Compound  Symmetry  System  Functional  Remark  Result
ordered K<sub>0.5</sub>Rb<sub>0.5</sub>DyGeO<sub>4</sub>  P-1  -  ML-r2SCAN meta-GGA  -  electronic permittivity by r2SCAN 3.18
ordered Rb<sub>1.5</sub>K<sub>0.5</sub>MoO<sub>4</sub>(10-10) surface  P-3m1  -  ML-r2SCAN meta-GGA  -  ionization potential 5.66 eV
Ag<sub>3</sub>Si<sub>2</sub>(11-20) surface  R-3c  -  ML-r2SCAN meta-GGA  -  work function 4.48 eV
spinel MgSc<sub>2</sub>Te<sub>4</sub>  -  point defect Na<sub>i</sub>  an ML model of the study of a defect (r2SCAN+rVV10, against HSE06's band edges)  further charges may be stable  defect's formation energy in mid-gap, under the growth that favours it 0.15 eV
KInSe2  R-3m  -  ML-r2SCAN meta-GGA  -  energy of formation -1.07 eV per atom
BaCa<sub>2</sub>RuO<sub>5</sub>(121) surface  Immm  -  ML-r2SCAN meta-GGA  -  work function 3.26 eV
amorphous Zn59Ge22In15Ga4 oxide  -  -  ML-r2SCAN+rVV10  a learned potential made the glass  formation energy -1.67 eV/atom
CaZn<sub>2</sub>V<sub>2</sub>O<sub>8</sub>  P-3  -  ML-r2SCAN meta-GGA  without LO-TO splitting  top optical phonon 963 cm⁻¹
BSbSe<sub>4</sub>  I222  for T = 300 K  ML-r2SCAN+rVV10  -  isotopically pure lattice thermal conductivity 1.98 W/(m K)
strontium aluminum fluoride (SrAlF<sub>5</sub>)  C2/c  -  ML-r2SCAN meta-GGA  -  shear modulus 31.9 GPa
interface of ZnMgS (18.75% Zn) with In<sub>0.6875</sub>Ga<sub>0.3125</sub>As<sub>0.375</sub>P<sub>0.625</sub> on GaAs(110)  -  -  ML-HSE06+SOC  this method failed a lab check  hole barrier from the first layer into the second -2.25 eV
interface between Pt<sub>2</sub>Sn<sub>3</sub> and CdSe(10-10)  -  -  ML-r2SCAN meta-GGA  -  interface energy 0.69 J/m²
Pm<sub>3</sub>Np<sub>2</sub>P<sub>6</sub>C<sub>2</sub>Br<sub>3</sub>O<sub>28</sub>  I4/mmm  -  ML-r2SCANh  -  static permittivity 8.7
Sb<sub>2</sub>S<sub>6</sub>O<sub>21</sub>  P-1  point defect Cl<sub>O</sub>, under the most favorable growth conditions for the defect  ML-r2SCAN+rVV10 with HSE06 band edges  further charges may be stable  formation energy with Fermi level in mid gap 1.56 eV
CsTlSCl<sub>2</sub>(101) surface  Immm  -  ML-r2SCAN meta-GGA  -  ionization potential 5.26 eV
ZnAl<sub>2</sub>O<sub>4</sub>(100) [Fd-3m] on a ScAl<sub>3</sub>(100) [Pm-3m] substrate  -  -  ML-r2SCAN+rVV10  this method failed a lab check  work of separation 2.79 J/m²
interface between NiZn and 4H-SiC(000-1)  -  -  ML-r2SCAN meta-GGA  -  interface energy 1.35 J/m²
bilayer Zn(OH)<sub>2</sub>  -  -  ML-r2SCAN+rVV10  this method failed a lab check  work of separation 0.530 J/m²
Pb<sub>3</sub>O(OH)<sub>2</sub>Cl<sub>2</sub>  C2/m  -  ML-r2SCAN meta-GGA  -  shear modulus 11.8 GPa
non-crystalline Sc<sub>0.78</sub>Al<sub>0.22</sub>O<sub>x</sub>N<sub>y</sub> (N/(N+O) = 0.51)  -  -  ML-r2SCAN+rVV10  a learned potential made the glass  density 3.66 g/cm³
RuGa on Ge(111)  -  -  ML-r2SCAN with HSE06 band edges  this method failed a lab check  electron barrier 0.68 eV
Fe<sub>3</sub>GaPd<sub>2</sub>(10-10) surface  P6/mmm  -  ML-r2SCAN meta-GGA  -  work function 4.53 eV
interface of GaPSb (75% Sb) with In<sub>0.1875</sub>Al<sub>0.3125</sub>Ga<sub>0.5</sub>As on InAs(001)  -  -  ML-HSE06+SOC  this method failed a lab check  electron barrier from the first layer into the second -0.23 eV
B<sub>3</sub>NP<sub>2</sub>(13-3) surface  Cc  -  ML-r2SCAN+rVV10  -  surface energy 2.26 J/m²
AlHf on amorphous HfSiO4  -  -  ML-r2SCAN meta-GGA  a learned potential made the glass  unrelaxed work of separation 1.88 J/m²
Cr8Si  C2/m  (40-1) surface  ML-r2SCAN meta-GGA  -  surface energy 2.45 J/m²
ZnSc<sub>2</sub>O<sub>4</sub>  R-3  -  ML-r2SCAN meta-GGA  -  mean lattice thermal conductivity with one isotope of each element at 300 K by the Boltzmann equation in r2SCAN 8.9 W/(m K)
F20H18N4  P213  -  ML-r2SCAN+rVV10  -  mean electron mass 10.1 electron masses
non-crystalline Hf<sub>0.89</sub>Bi<sub>0.06</sub>Al<sub>0.05</sub>O<sub>x</sub>N<sub>y</sub> (N/(N+O) = 0.66)  -  -  ML-r2SCAN+rVV10  a learned potential made the glass  formation energy -2.29 eV/atom
Li<sub>4</sub>Zn<sub>3</sub>Ag<sub>2</sub>Ge<sub>3</sub>Te<sub>12</sub>  I-4  -  ML-r2SCAN+rVV10, quasi-harmonic to first order  -  mean linear thermal expansion at 300 K by r2SCAN 9.2 10⁻⁶/K
Ac<sub>3</sub>Au<sub>2</sub>Ge<sub>2</sub>  C2/m  -  ML-r2SCAN meta-GGA  -  energy of formation -0.86 eV per atom
monolayer MoTe<sub>2</sub> on an In(001) electrode  -  -  ML-r2SCAN+rVV10 with HSE06 band edges  this method failed a lab check  electron barrier 0.46 eV